Surrogate-model predictions

Compound, Method, Remark, Work of separation [J/m²]
Be(0001)/InTaO4(−111) interface, surrogate r²SCAN+rVV10, this method failed a lab check: a work of adhesion's change between two substrates, 1.51
Ru(0001)/CaMoO4(112) interface, surrogate r²SCAN+rVV10, this method failed a lab check: a work of adhesion's change between two substrates, 1.03
P-4m2 AlInP2(100) [zincblende (110)] on Pn-3m SiC2N4(110), surrogate r²SCAN+rVV10, -, 0.54
Ti(0001)/CaMoO4(112) interface, surrogate r²SCAN+rVV10, this method failed a lab check: a work of adhesion's change between two substrates, 3.21
Fm-3m Ni(100) on P4/mmm TaRu(110), surrogate r²SCAN+rVV10, -, 5.09
InSe(0001) (P63/mmc)/ZrO2(111) (Fm-3m) junction, surrogate r²SCAN+rVV10, -, 0.27
Al2O3(0001) (R-3c)/Ag2BaGeS4(110) (I-42m) junction, surrogate r²SCAN+rVV10, -, 0.91
SrNbO3(101) (Pnma)/MnAl(001) (P4/mmm) junction, surrogate r²SCAN+rVV10, -, 3.07
Fddd TiGe2(001) on R-3m Sb2Te3(0001), surrogate r²SCAN+rVV10, this method failed a lab check: work of separation, 0.72
VB2(10-12) (P6/mmm)/KPrS2(10-14) (R-3m) junction, surrogate r²SCAN+rVV10, this method failed a lab check: work of separation, 1.45
ZrTe(11-20) (P-6m2)/NaMgF3(010) (Pnma) junction, surrogate r²SCAN+rVV10, this method failed a lab check: work of separation, 0.64
Pm-3m LaSn3(111) on P63/mmc Zr(0001), surrogate r²SCAN+rVV10, -, 2.63
CuAu(101)/CeO2(110) interface, surrogate r²SCAN+rVV10, this method failed a lab check: a work of adhesion's change between two substrates, 1
Ag(111)/NbC(110) interface, surrogate r²SCAN+rVV10, "this method has passed no lab check, and failed one on pairs that react", 2.62
Ni(001)/Si2N2O(110) interface, surrogate r²SCAN+rVV10, this method failed its lab check, 2.32
P42/mnm Ti2N(111) on Fm-3m SrF2(110), surrogate r²SCAN+rVV10, this method failed a lab check: work of separation, 0.73
Os(0001) on TaSi2(10−11) (C40 structure), surrogate r²SCAN+rVV10, "this method has passed no lab check, and failed one on pairs that react", 4.43
Y3Ge4(001) (Cmcm)/Ti2C(111) (Fd-3m) junction, surrogate r²SCAN+rVV10, -, 3.33
V2AlC(0001) (P63/mmc)/BaMg2P2(0001) (P-3m1) junction, surrogate r²SCAN+rVV10, this method failed a lab check: work of separation, 2.43
C2/c BiVO4(11-1) on C2/c Nb2O5(001), surrogate r²SCAN+rVV10, -, 0.92
W(110)/Ru-ended RuSi(111) interface, surrogate r²SCAN+rVV10, "this method has passed no lab check, and failed one on pairs that react", 4.63
I4/mcm CuAl2(211) on C2/m As2Te3(201), surrogate r²SCAN+rVV10, this method failed a lab check: work of separation, 1.03
Au(111) (Fm-3m)/PrMg2(111) (Fd-3m) junction, surrogate r²SCAN+rVV10, -, 2.75
ScAs(100) (Fm-3m)/Sb2S3(101) (Pnma) junction, surrogate r²SCAN+rVV10, this method failed a lab check: work of separation, 0.96